Rough figures, taken from calculations and perturbed at random

Formula & Symmetry & System & Functional & Remark & Result \\
\hline
monoclinic HfO2 & P21/c & 1NN complex of Mg occupying one Hf site with substitutional Mg on the Hf site & approximate HSE06 & Mg_Hf–Mg_Hf(-4) may not be converged & binding energy when E_F lies at the conduction band's bottom -0.56 eV \\
wurtzite GaN & - & C occupying one Ga site with Sc at a site normally held by Ga as its nearest neighbour & approximate HSE06 & - & association energy for C_Ga(+1) + Sc_Ga(0) + e⁻ → C_Ga–Sc_Ga(0) 0.42 eV \\
h-BN & - & complex of a C_N substitution and the N vacancy & approximate HSE06 & C_N–v_N(0) has rearranged away from the named sites & binding energy (positive if they attract) (Fermi level at mid-gap) 2.13 eV \\
β-Ga2O3 & - & interstitial H beside F replacing an O atom & approximate HSE06 & - & binding energy for F_O(+1) + H_i(+1) → F_O–H_i(+2) -0.33 eV \\
4H-SiC & - & Cl_C-Mg_Si pair & approximate HSE06 & - & binding energy associated with Cl_C(+3) + Mg_Si(-2) → Cl_C–Mg_Si(+1) 3.59 eV \\
bulk 2H-MoS2 & - & Cl_S-W_Mo pair & approximate HSE06 & - & binding energy when E_F lies at mid-gap -0.01 eV \\
cubic Sc2O3 & Ia-3 & Al on the Sc site next to Al in place of one Sc atom & approximate HSE06 & - & complex binding energy with E_F at the host's own trapped hole's level -0.24 eV \\
hexagonal La2O3 & P-3m1 & interstitial H and a single Y atom replacing La on neighbouring sites & approximate HSE06 & - & charge-conserving binding energy for Y_La(0) + H_i(+1) → Y_La–H_i(+1) 0.04 eV \\
diamond cubic Si & - & complex of a vacancy left by a missing Si atom and the Sn_Si substitutional defect at nearest-neighbour separation & approximate HSE06 & - & complex binding energy, Sn_Si(0) + v_Si(-1) → Sn_Si–v_Si(-1) 1.03 eV \\
wurtzite AlN & P63mc & complex of Be on the Al sublattice and substitutional Ga on the Al site at nearest-neighbour separation & approximate HSE06 & - & binding energy evaluated at the conduction band's bottom 0.27 eV \\
rock-salt MgO & - & Ga_Mg-V_Mg complex & approximate HSE06 & - & complex binding energy for total charge +1 -0.01 eV \\
zinc-blende GaAs & F-43m & zinc in place of one gallium atom beside arsenic replacing a gallium atom & approximate HSE06 & - & binding energy with the Fermi level at mid-gap 0.35 eV \\
zinc-blende SiGe & - & Sn occupying one Ge site as a nearest neighbour of the H interstitial, an ordered alloy & approximate HSE06 & Sn_Ge(0) can rearrange into a lower defect & E_B (neutral) 0.59 eV \\
InGaZnO4 & P2/m & N on O's site next to a vacancy of In, an ordered alloy & approximate HSE06 & the host may rearrange around v_In(0) & binding energy (positive if they attract) (N_O(0) + v_In(0) → N_O–v_In(0)) 2.64 eV \\
zinc-blende CdTe & F-43m & nearest-neighbour configuration of interstitial H and a single As atom replacing Te & approximate HSE06 & the host may rearrange around As_Te(+1) & binding energy at E_F = the valence band's top 0.87 eV \\
cuprite Cu2O & - & complex of a Mg_Cu substitution and substitutional zinc on the copper sublattice & approximate HSE06 & the host may rearrange around Mg_Cu–Zn_Cu(+1) & binding energy associated with Mg_Cu(+1) + Zn_Cu(0) → Mg_Cu–Zn_Cu(+1) 0.48 eV \\
zinc-blende InP & - & C_P substitution paired with phosphorus replacing an indium atom & approximate HSE06 & - & binding energy (positive if they attract) (C_P(-1) + P_In(+2) → C_P–P_In(+1)) 0.94 eV \\
α-Al2O3 & - & complex of Ca at an Al site and a Hf atom occupying an Al site & approximate HSE06 & - & defect-pair binding energy for Ca_Al(+1) + Hf_Al(+1) → Ca_Al–Hf_Al(+2) 0.12 eV \\
anatase TiO2 & I41/amd & Al_Ti-Nb_Ti pair & approximate HSE06 & the host may rearrange around Al_Ti–Nb_Ti(+2); the host may rearrange around Al_Ti(+1) & pair binding energy (Al_Ti(+1) + Nb_Ti(+1) → Al_Ti–Nb_Ti(+2)) 0.32 eV \\
zinc-blende BAs & - & B monovacancy with H at an interstitial site as its nearest neighbour & approximate HSE06 & - & pair binding energy at total charge 0 2.51 eV \\
tungstenite (WS2) & P63/mmc & N_S-N_S pair & approximate HSE06 & N_S–N_S(-2) has its parts in two layers & binding energy associated with N_S(-1) + N_S(-1) → N_S–N_S(-2) -0.44 eV \\
monoclinic ZrO2 & - & Ta substituting for Zr and one N atom in place of a host O atom on neighbouring sites & approximate HSE06 & - & binding energy with the Fermi level at mid-gap 0.48 eV \\
zircon, ZrSiO4 & - & Al substituting for Si paired with F at a site normally held by O at nearest-neighbour distance & approximate HSE06 & - & energy gain upon Al_Si(-1) + F_O(+1) → Al_Si–F_O(0) 1.1 eV \\
α-quartz SiO2 & - & C on Si's site next to interstitial Li & approximate HSE06 & C_Si–Li_i can rearrange into a lower defect & binding energy (positive if they attract) (C_Si(0) + Li_i(0) → C_Si–Li_i(0)) 1.69 eV \\